Estimates for ideal, clean interfaces

With estimated r2SCAN+rVV10, we obtain for SrRuO3(010) (Pnma) on top of Rh2P(100) (Fm-3m) a work of separation (WoS) of 3.45 J/m^2.